Approximate values from a learned model for materials that may not exist (not first-principles results).

compound & symmetry & method & formation energy [eV/atom] \\
\hline
TiP₄O₁₂ & Pbcn & ML-r2SCAN meta-GGA & -2.43 \\